Surrogate-model predictions

crystal, functional, remark, work of separation [J/m²]
tetragonal iron platinum (001) on top of tetragonal ditungsten boride (001), ML-r²SCAN+rVV10, -, 6.59
P4/mcc NbTe4(100) on Immm Nb3B4(001), ML-r²SCAN+rVV10, -, 2.61
tetragonal niobium arsenide (001) on top of tetragonal K2MgH4 (001), ML-r²SCAN+rVV10, this method failed a lab check: work of separation, 0.45
Pm-3m Cu3Au(110) on R-3m LaCuO2(01-12), ML-r²SCAN+rVV10, this method failed a lab check: work of separation, 1.26
cubic Co2MnSi (110) on top of orthorhombic SrNbO3 (100), ML-r²SCAN+rVV10, -, 2.56
cubic silicon (100) on top of hexagonal SrCuAs (10-10), ML-r²SCAN+rVV10, -, 1.46
hexagonal manganese bismuth (10-10) on top of orthorhombic barium metasilicate (001), ML-r²SCAN+rVV10, this method failed a lab check: work of separation, 0.35
monoclinic zinc metasilicate (100) on top of orthorhombic lead(II) oxide (100), ML-r²SCAN+rVV10, -, 0.63
bismuth (0001)/Ca-ended orthorhombic perovskite-type calcium stannate (010), ML-r²SCAN+rVV10, this method failed a lab check: a work of adhesion's change between two substrates, 0.36
cubic YPd3 (100) on top of tetragonal Cu2CdSiTe4 (001), ML-r²SCAN+rVV10, this method failed a lab check: work of separation, 1.68
rhombohedral nickel carbide (01-12) on top of cubic sodium (110), ML-r²SCAN+rVV10, -, 1.71
orthorhombic palladium diselenide (001) on top of tetragonal copper indium sulfide (101), ML-r²SCAN+rVV10, -, 0.36
cubic LaPt2 (111) on top of cubic nickel (111), ML-r²SCAN+rVV10, -, 3.42
Cmcm NiB(110) on P-4m2 Ga2AsP(001) [zincblende (100)], ML-r²SCAN+rVV10, this method failed a lab check: work of separation, 2
monoclinic tantalum diantimonide (20-1) on top of silica (110) [I-42d], ML-r²SCAN+rVV10, this method failed a lab check: work of separation, 0.99
rhombohedral cesium germanium iodide (11-20) on top of cubic magnesium sulfide (100), ML-r²SCAN+rVV10, -, 0.2